Approximate values from a learned model (not calculations)

We ran ML-r2SCAN+rVV10 on amorphous germanium-antimony-selenium (9 at.% Ge, 58 at.% Sb and 33 at.% Se) (remark: a learned potential made the glass) and found that its density ρ is 5.6 g/cm3.